Estimates, from a fitted model

Columns: ML-estimated Debye temperature [K]; ML-estimated thermal conductivity [W/(m K)]; ML-estimated volume per atom [Å³]; ML-estimated formation enthalpy [eV/atom]
CaYC, 317, 11, 23.2, -0.42
K$_2$Mg$_5$Si$_3$, 395, 2.7, 24.7, -0.23
Y$_8$Pd$_5$, 175, 2.5, 24.4, -0.76
LaFeAsO$_{0.97}$F$_{0.03}$, 317, 3.5, 17.72, -2.01
V$_4$In$_{20}$Sb (space group I4/m), 191, 7.4, 23.0, -0.06
B$_6$Pd$_{12}$Ho, 308, 24, 12.66, -0.42
MgZr$_4$Sc, 298, 14, 23.2, -0.10
La$_8$Mo$_4$Nb$_2$, 156, 1.9, 27.3, -0.01
NiPBiO, 214, 11, 17.07, -0.73
YbIn$_5$Pt, 196, 41, 23.1, -0.53
YMgAl (space group Pnma), 406, 5.0, 23.4, -0.37
Rh$_{1.026}$C$_{0.054}$Ge, 326, 11, 14.72, -0.54
As1.6Bi0.4CaIn2, 218, 1.9, 27.3, -0.60
Sr2FeReO6, 404, 2.9, 12.33, -2.42
Yb$_3$Ga$_5$O$_{12}$ (space group Ia$\bar{3}$d), 509, 5.9, 11.39, -2.86
Ba$_3$Ge$_2$, 166, 0.72, 37.0, -0.63
Mg$_3$Bi$_{1.99}$Co$_{0.01}$, 171, 1.3, 27.7, -0.32
Y6NiP2, 293, 3.3, 24.0, -0.92
Ni$_4$Sb$_{10.5}$Sn$_{1.5}$, 241, 20, 22.7, -0.19
Cu$_2$MoSe$_4$ (space group I$\bar{4}$2m), 202, 3.8, 23.2, -0.36
Al$_3$Ge$_2$Ru$_2$ (space group Pbcm), 406, 4.7, 15.02, -0.51
Sn0.1In0.9Si3, 350, 18, 20.5, 0.08
Mn$_{2.66}$Ru$_{1.5}$Rh$_{3.5}$B$_2$ (space group P4/mbm), 379, 12, 12.07, -0.36
Al$_3$Sn$_{10}$IrW$_{15}$, 299, 7.0, 17.60, 0.05